{"formula": "amorphous Ga10Sb8Se38Te44", "xc": "ML-HSE06 hybrid DFT", "remark": "a learned potential made the glass", "predicted E_g excluding tail states [eV]": 1.34}
{"formula": "TiPt3/β-Ga2O3(100) interface", "xc": "ML-r2SCAN meta-GGA", "interfacial energy [J/m²]": 0.36}